ML estimates:

Within ML-r2SCAN+rVV10, the (0001) surface of ScTi2Se6 (P-31m) is found to have a work function of 6.4 eV.